Estimated by a model fitted to DFT

[estimated HSE06] 2H-MoS2 (P63/mmc), Ca_Mo-F_S pair: binding energy (positive if they attract) (Ca_Mo(-2) + F_S(+1) → Ca_Mo–F_S(-1)) = 2.15 eV
[ML-estimated HSE06] 4H-SiC (P63mc), Si on C's site next to Sn on C's site: charge-conserving binding energy for Si_C(+1) + Sn_C(+1) → Si_C–Sn_C(+2) = 0.88 eV
[ML-estimated HSE06] zinc-blende GaAs, Mo substituting for Ga paired with interstitial Na at nearest-neighbour distance: binding energy of the pair in charge state +2 = -0.13 eV
[ML-HSE06] Hf0.5Zr0.5O2 in hafnia's polar orthorhombic form, with Hf and Zr in alternate (001) planes, Mg_Zr-K_i complex: binding energy (positive if they attract) (Fermi level at the host's own trapped hole's level) = 0.33 eV